Machine-learning estimates, not calculations

Ba(110) on V2O5(001) (shcherbinaite structure) | estimated r²SCAN+rVV10 (remark: this method failed a lab check: a work of adhesion's change between two substrates) | W_sep 2.81 J/m^2
bcc W(110)/cubic LaRu2(100) | estimated r²SCAN+rVV10 | W_sep 4.66 J/m^2
P63/mmc Mg(0001) on P4/mbm V3B2(100) | estimated r²SCAN+rVV10 | W_sep 3.04 J/m^2
rhombohedral Sr2NBr(10-14)/hexagonal MoSe2(0001) | estimated r²SCAN+rVV10 | W_sep 0.48 J/m^2
bcc Li(110)/rhombohedral Ni3Se2(10-11) | estimated r²SCAN+rVV10 | W_sep 1.8 J/m^2
fcc Au(111)/α-MoB(001) | estimated r²SCAN+rVV10 | W_sep 2.73 J/m^2
rhombohedral LaAlO3(10-14)/tetragonal ZrO2(100) | estimated r²SCAN+rVV10 | W_sep 1.87 J/m^2
cubic Si(110)/hexagonal SrAgP(10-10) | estimated r²SCAN+rVV10 | W_sep 1.23 J/m^2
hexagonal WC(10-10)/hcp Os(0001) | estimated r²SCAN+rVV10 | W_sep 5.41 J/m^2
cubic VN(100)/orthorhombic Sn2S3(001) | estimated r²SCAN+rVV10 (remark: this method failed a lab check: work of separation) | W_sep 0.63 J/m^2
trigonal ZrTe2(0001)/tetragonal KInTe2(110) | estimated r²SCAN+rVV10 (remark: this method failed a lab check: work of separation) | W_sep 0.23 J/m^2
P4/nmm LaOBr(001) on F-43m VFeSb(110) | estimated r²SCAN+rVV10 | W_sep 0.41 J/m^2
fcc Pb(100)/zinc-blende BeTe(100) | estimated r²SCAN+rVV10 (remark: this method failed a lab check: work of separation) | W_sep 0.57 J/m^2
hexagonal Cd(10-11)/ferroelectric orthorhombic HfO2(110) | estimated r²SCAN+rVV10 (remark: this method failed a lab check: work of separation) | W_sep 0.84 J/m^2
Fm-3m MgO(100) on Pm-3m ScF3(100) | estimated r²SCAN+rVV10 | W_sep 0.39 J/m^2
P-4m2 Si3Ge(210) [diamond structure (310)] on Cmc21 BaZnF4(010) | estimated r²SCAN+rVV10 | W_sep 0.63 J/m^2